At the ML-r²SCAN level, Be21 O27 W1 Zn3 (Aea2) shows a F_vib(1000 K) of -74 meV atom⁻¹.